Estimated by a model fitted to DFT

crystal; space group; system; functional; remark; result
rutile GeO2; P42/mnm; Al_Ge-La_Ge pair; ML-predicted HSE06; shallow levels aren't counted; energy of the 0/-1 transition above the valence band top 0.96 eV
GaN; P63mc; +2 state of the interstitial Cr atom, wurtzite; ML-estimated r2SCAN; -; kinetic barrier to long-range diffusion 1.46 eV
diamond cubic Si; Fd-3m; one Sb atom in place of a host Si atom immediately neighbouring an interstitial Mn atom; ML-estimated HSE06; -; binding energy associated with Sb_Si(+1) + Mn_i(0) + e⁻ → Sb_Si–Mn_i(0) 0.2 eV
monoclinic HfO2; -; As on O's site next to F on O's site; estimated HSE06; shallow levels aren't counted; ε(+6/+4) above the valence band maximum 1.49 eV
zinc-blende GaAs; -; F at an As site paired with an extra, interstitial Ni atom; ML-estimated HSE06; -; binding energy with pair and constituents neutral 0.79 eV
α-quartz SiO2; P3_221; defect pair of vanadium in an interstitial position and Y at the Si position; ML-predicted HSE06 hybrid DFT; shallow levels aren't counted; (-1/-2) CTL above the VBM 7.6 eV
sinoite (Si2N2O); -; Cu replacing a Si atom paired with a P_O substitution; estimated HSE06; -; complex binding energy for total charge 0 3.41 eV
wurtzite BeO; -; Li_Be substitutional defect as a nearest neighbour of an empty Be lattice site; ML-predicted HSE06; shallow levels aren't counted; ε(+1/0) − E_V 0.71 eV
monoclinic ZrO2; P21/c; Zn on Zr's site next to interstitial O; surrogate HSE06; shallow levels aren't counted; transition level above valence band (+1/0) 0.87 eV
cubic In2O3; -; Na_In-H_i pair; ML-predicted HSE06; shallow levels aren't counted; transition level above valence band (0/-1) 0.71 eV
wurtzite ZnO; -; Ag on the Zn sublattice paired with P at a site normally held by Zn at nearest-neighbour distance; estimated HSE06; -; binding energy (positive if they attract) (Ag_Zn(-1) + P_Zn(+1) → Ag_Zn–P_Zn(0)) 0.87 eV
In0.5Ga0.5As, with In and Ga in alternate (001) planes (the real alloy is mostly random); -; In interstitial and Al occupying one Ga site on neighbouring sites; ML-HSE06; -; energy gain upon Al_Ga(0) + In_i(+1) → Al_Ga–In_i(+1) 0.17 eV
SiC; F-43m; +3 state of Co interstitial, 3C; estimated r2SCAN; -; activation energy for migration 3.42 eV
HfSiO4; I41/amd; In on Si's site next to interstitial vanadium (V, which isn't a vacancy); surrogate hybrid DFT (HSE06); -; binding energy of the complex for neutral defects (positive if bound) 5.15 eV
zinc-blende SiGe; F-43m; extra Li atom between lattice sites paired with the Cr_i defect at nearest-neighbour distance, an ordered alloy; estimated HSE06; -; binding energy (positive if they attract) (between neutral defects) 0.38 eV
C; Fd-3m; carbon vacancy beside boron on the carbon site; ML-predicted HSE06; -; binding energy with the Fermi level at the valence band's top 3.79 eV
zinc-blende GaSb; F-43m; C_Sb-Na_Ga pair; ML-predicted HSE06; -; charge-neutral pair binding energy 0.51 eV
zinc-blende ZnSe; F-43m; single H interstitial immediately neighbouring one Mg atom in place of a host Zn atom; ML-estimated HSE06; -; stabilization energy of the pair in Mg_Zn(0) + H_i(+1) → Mg_Zn–H_i(+1) 0.17 eV
HfZrO4; Pc; nearest-neighbour pair of a single Mn atom replacing Zr and the Ta_Hf substitutional defect, an ordered alloy; surrogate HSE06; shallow levels aren't counted; thermodynamic charge transition level (-1/-2) from the valence band 4.59 eV
rhombohedral LaAlO3; R-3c; Sc at a site normally held by Al as a nearest neighbour of the V_Al defect; surrogate HSE06; -; neutral complex dissociation energy 0.18 eV
indium gallium zinc oxide (InGaZnO4); P2/m; defect pair of interstitial vanadium and a Be substitutional on In, alloy with ordered site occupancy; ML-estimated HSE; shallow levels aren't counted; (+/2+) double donor level below the conduction band 0.52 eV
fluorite CaF2; -; Ca monovacancy paired with one K atom in an interstitial position at nearest-neighbour distance; ML-estimated HSE06; shallow levels aren't counted; transition level above valence band (+1/0) 1.35 eV
beta-Ga2O3; C2/m; C_Ga-V_Ga complex; ML-estimated HSE06; -; binding energy of the 0 complex 1.33 eV
hexagonal La2O3; P-3m1; P at a La site beside Li in place of one La atom; ML-predicted HSE06; shallow levels aren't counted; E(-4/-5) − E_VBM 5.14 eV